Within ML-DFT-r2SCAN, ZnPt3O4 (space group Pm-3n) is found to have an estimated energy band gap of 0.00 eV.
C8H8VO9Pr (space group P-1, No. 2) was studied in ML-r2SCAN+rVV10, where its effective mass of electrons equals 14.6 m₀.